Sn4Ge3Bi2Te12 in #1 | ML-r²SCAN | estimated band gap 0.31 eV
(101) Mg3CVN5 surface in #4 | ML-r²SCAN | surface energy 1.14 J/m2